# A fitted model's guesses for known or invented materials (not first-principles results)

When Mg3HgSe4 (space group P-43m) (at 300 K) is calculated with ML-r²SCAN+rVV10, the isochoric heat capacity Cv is 1.44 MJ/(m³ K).

We ran ML-r²SCAN+rVV10 on ScCsP2SeS6 (space group C2) (temperature: 300 K) and found that its isochoric heat capacity Cv is 1.36 MJ/(m³ K).